These notes report only estimates from a machine-learned model of what the named methods would give, not calculations or measurements. Some random noise has been added.

Result for interstitial Cl at the boundary between Ge(100) and a film of MoSi2 (remark: an idealized interface), ML-predicted DFT-r2SCAN level, segregation energy (dopant energy at the best interface site minus that inside the semiconductor): -2.75 eV.
As for Sn substituting for Si at the plane of contact between K (bcc) and SiGe(110) (remark: an idealized interface), the segregation energy per dopant atom with ML-predicted DFT-r2SCAN comes out at -0.91 eV.
Going by ML-predicted DFT-r2SCAN, the interfacial segregation energy for a substitutional S atom placed at the Ti3Pd5-on-Si(110) interface (remark: an idealized interface) should be -1.9 eV.
What does ML-predicted DFT-r2SCAN give for the minimum segregation energy (interface minus semiconductor interior, at the most favourable site) of the B_Ge substitutional defect at the boundary between Ge(100) and a film of amorphous Lu2O3 (remark: an idealized interface; a learned potential made the glass)? -1.51 eV.
In this work, the solute segregation energy (energy with the dopant at its preferred interface site less that with it in the semiconductor) for the Ru_i defect at the junction of WSi2 (MoSi2 type) and Si(100) (remark: an idealized interface) at the ML-predicted DFT-r2SCAN level is -2.5 eV.
For reference, the ML-predicted DFT-r2SCAN segregation energy (minimum dopant energy over interface sites minus its energy within the semiconductor) for In occupying one Si site at the buried interface of PdGa-covered Si(100) (remark: an idealized interface) is -1.6 eV.
